At the ML-r²SCAN+rVV10, quasi-harmonic to first order level, S1 Ti3 (space group Cmcm, no. 63) shows a mean linear thermal expansion at 300 K by r2SCAN of 9 10⁻⁶/K.

According to ML-r²SCAN, quasi-harmonic to first order, ScHfPtZn (space group F-43m) has a mean linear thermal expansion at 300 K by r2SCAN of 11 10⁻⁶/K.

According to ML-r²SCAN+rVV10, Li2MgGeS4 (space group Pmn21) has a mean linear thermal expansion at 300 K of 10 ppm/K.

At the ML-r²SCAN, quasi-harmonic to first order level, N8 Ni3 Sr8 (space group C2/m, no. 12) shows a mean linear thermal expansion at 300 K by r2SCAN of 12 10⁻⁶/K.

At the ML-r²SCAN, quasi-harmonic to first order level, zinc orthosilicate (space group Pbca, no. 61) shows a mean linear thermal expansion at 300 K by r2SCAN of 4 10⁻⁶/K.

At the ML-r²SCAN, quasi-harmonic to first order level, Ni2 O5 Y2 (space group Cmcm, no. 63) shows a mean linear thermal expansion at 300 K by r2SCAN of 9 10⁻⁶/K.

According to ML-DFT (r2SCAN), O8 Sr6 Ti1 (space group Fm3̄m, no. 225) has a mean linear thermal expansion at 300 K of 12 ppm/K.

According to ML-DFT (r2SCAN), dilead trioxide (space group R3c, no. 161) has a mean linear thermal expansion at 300 K of 8 ppm/K.

According to ML-r²SCAN, quasi-harmonic to first order, As4 O21 Tm18 (space group R32, no. 155) has a mean linear thermal expansion at 300 K by r2SCAN of 7 10⁻⁶/K.

According to ML-r²SCAN, quasi-harmonic to first order, Ca3YTi7Si11 (space group P4/m) has a mean linear thermal expansion at 300 K by r2SCAN of 10 10⁻⁶/K.

According to ML-r²SCAN, quasi-harmonic to first order, Al9 La1 Ni1 (space group P6₃/mmc, no. 194) has a mean linear thermal expansion at 300 K by r2SCAN of 14 10⁻⁶/K.

According to ML-r²SCAN, quasi-harmonic to first order, B1 Be2 Bi1 Fe2 Y1 (space group C2/m, no. 12) has a mean linear thermal expansion at 300 K by r2SCAN of 11 10⁻⁶/K.

According to ML-r²SCAN, quasi-harmonic to first order, Cd1 In5 Mo1 O11 Ra1 (space group Pm3̄m, no. 221) has a mean linear thermal expansion at 300 K by r2SCAN of 8 10⁻⁶/K.

At the ML-DFT (r2SCAN) level, Se6 Ti5 (space group Cmmm, no. 65) shows a mean linear thermal expansion at 300 K of 14 ppm/K.

At the ML-r²SCAN, quasi-harmonic to first order level, Cu2 Lu2 O2 S1 Se1 (space group P1̄, no. 2) shows a mean linear thermal expansion at 300 K by r2SCAN of 13 10⁻⁶/K.

At the ML-r²SCAN, quasi-harmonic to first order level, K3 Mg2 N10 Sn2 V3 (space group P1, no. 1) shows a mean linear thermal expansion at 300 K by r2SCAN of 7 10⁻⁶/K.

According to ML-r²SCAN, quasi-harmonic to first order, O1 Sr3 Te2 (space group C2/c, no. 15) has a mean linear thermal expansion at 300 K by r2SCAN of 15 10⁻⁶/K.

At the ML-r²SCAN, quasi-harmonic to first order level, La7 Nb4 O28 Y5 (space group Pm, no. 6) shows a mean linear thermal expansion at 300 K by r2SCAN of 9 10⁻⁶/K.

According to ML-r²SCAN, quasi-harmonic to first order, A15 Ti₃Pd has a mean linear thermal expansion at 300 K by r2SCAN of 8 10⁻⁶/K.

At the ML-r²SCAN, quasi-harmonic to first order level, Cu3 S2 (space group R32, no. 155) shows a mean linear thermal expansion at 300 K by r2SCAN of 15 10⁻⁶/K.

At the ML-DFT (r2SCAN) level, Ge1 N2 Zn2 (space group I4₁/amd, no. 141) shows a mean linear thermal expansion at 300 K of 8 ppm/K.

At the ML-DFT (r2SCAN) level, Ca1 O4 P1 Rb1 (space group P2₁/m, no. 11) shows a mean linear thermal expansion at 300 K of 18 ppm/K.

According to ML-r²SCAN, quasi-harmonic to first order, MgZn3S4 (space group Cm) has a mean linear thermal expansion at 300 K by r2SCAN of 7 10⁻⁶/K.

At the ML-r²SCAN, quasi-harmonic to first order level, Sc5Hf3N8 (space group R-3m) shows a mean linear thermal expansion at 300 K by r2SCAN of 7 10⁻⁶/K.